crystal	space group	system	method	result
SrSe	Fm-3m	at 300 K	ML-r²SCAN+rVV10	lattice thermal conductivity κ_pure of isotopically pure material 16.7 W/m·K
Lu3InGa9Rh3O24	C2	temperature: 300	ML-r²SCAN+D4	κL (avg., isotopically pure, 300 K, r2SCAN-BTE) 8.0 W/m·K
KUBS4	P21/m	at T = 300 K	ML-r²SCAN+rVV10	lattice thermal conductivity κ_pure of isotopically pure material 1.38 W/m·K
AgRhS2	P-3m1	-	ML-r²SCAN	κL (avg., isotopically pure, 300 K, r2SCAN-BTE) 6.8 W/m·K
HfTi2Ni4P4	I-42m	at 300 K	ML-r²SCAN	lattice thermal conductivity κ_pure of isotopically pure material 11.0 W/m·K
CaPaBi2	P42nm	-	ML-r²SCAN+rVV10	κL (avg., isotopically pure, 300 K, r2SCAN-BTE) 5.7 W/m·K
Ni2MoO4	P4122	at T = 300 K	ML-r²SCAN+U	lattice thermal conductivity κ_pure of isotopically pure material 10.9 W/m·K
MgP4	P21/c	-	ML-r²SCAN	κL (avg., isotopically pure, 300 K, r2SCAN-BTE) 8.1 W/m·K
K2NaLi3Te3	Pnma	at T = 300 K	ML-r²SCAN	lattice thermal conductivity κ_pure of isotopically pure material 1.18 W/m·K
Cs3La3Mn2S8	Amm2	at T = 300 K	ML-r²SCAN+rVV10	lattice thermal conductivity κ_pure of isotopically pure material 1.44 W/m·K
Lu8Sn4Se5S15	P63cm	-	ML-r²SCAN	κL (avg., isotopically pure, 300 K, r2SCAN-BTE) 2.36 W/m·K
Fe(AsO4)F	C2/c	at T = 300 K	ML-r²SCAN+U	lattice thermal conductivity κ_pure of isotopically pure material 4.1 W/m·K
Bi3AlSb2O11	Pc	temperature: 300	ML-r²SCAN	κL (avg., isotopically pure, 300 K, r2SCAN-BTE) 2.06 W/m·K
GaSbO3	P21/c	-	ML-r²SCAN	κL (avg., isotopically pure, 300 K, r2SCAN-BTE) 4.1 W/m·K
Sn2ScVS6	P-1	at 300 K	ML-r²SCAN	lattice thermal conductivity κ_pure of isotopically pure material 1.26 W/m·K
CaEr3ThV3O15	P21	-	ML-r²SCAN	κL (avg., isotopically pure, 300 K, r2SCAN-BTE) 2.03 W/m·K
BaCaPd4Se3S3	C2/c	-	ML-r²SCAN	κL (avg., isotopically pure, 300 K, r2SCAN-BTE) 1.23 W/m·K
K2AgP	Cmcm	-	ML-r²SCAN	κL (avg., isotopically pure, 300 K, r2SCAN-BTE) 1.59 W/m·K
ZnInGaSe4	I-4	-	ML-r²SCAN+rVV10	κL (avg., isotopically pure, 300 K, r2SCAN-BTE) 6.5 W/m·K
Ag2MgSnS4	I-4	temperature: 300	ML-r²SCAN+rVV10	κL (avg., isotopically pure, 300 K, r2SCAN-BTE) 0.63 W/m·K
NdScO3	Pnma	at 300 K	ML-r²SCAN	lattice thermal conductivity κ_pure of isotopically pure material 5.4 W/m·K
Rb2Al2As2O7	P-3m1	at T = 300 K	ML-r²SCAN	lattice thermal conductivity κ_pure of isotopically pure material 2.73 W/m·K
LiCuIn2Te4	I-42m	at 300 K	ML-r²SCAN+rVV10	lattice thermal conductivity κ_pure of isotopically pure material 6.1 W/m·K
Ba3LiIn6F25	Pmma	-	ML-r²SCAN	κL (avg., isotopically pure, 300 K, r2SCAN-BTE) 1.26 W/m·K
ordered GeTe0.75S0.25	R3m	temperature: 300	ML-r²SCAN+rVV10	κL (avg., isotopically pure, 300 K, r2SCAN-BTE) 2.14 W/m·K
Cu2MgSnS4	Pmn21	-	ML-r²SCAN	κL (avg., isotopically pure, 300 K, r2SCAN-BTE) 5.5 W/m·K
AlCl4	C2/m	-	ML-r²SCAN+rVV10	κL (avg., isotopically pure, 300 K, r2SCAN-BTE) 1.71 W/m·K
AgB5O8	F-43m	at T = 300 K	ML-r²SCAN	lattice thermal conductivity κ_pure of isotopically pure material 3.8 W/m·K
SrZnFe2As4O15	R3m	at T = 300 K	ML-r²SCAN+U	lattice thermal conductivity κ_pure of isotopically pure material 1.50 W/m·K
Cu2TcO3	C2/m	at T = 300 K	ML-r²SCAN+rVV10	lattice thermal conductivity κ_pure of isotopically pure material 7.7 W/m·K
Cd2HgZnSe4	I-42m	-	ML-r²SCAN	κL (avg., isotopically pure, 300 K, r2SCAN-BTE) 1.56 W/m·K
ZnH2Se2O8	P21/c	at T = 300 K	ML-r²SCAN	lattice thermal conductivity κ_pure of isotopically pure material 1.25 W/m·K